Estimated by a model fitted to DFT

formula, method, remark, work of separation per unit area [J/m2]
Pm-3m Ba3SnO(100) on I4/mmm Sr3Ti2O7(001), surrogate r2SCAN+rVV10, this method failed a lab check: work of separation, 1.24
V₃B₂ (110)/NbIr₃ (100), surrogate r2SCAN+rVV10, -, 6.03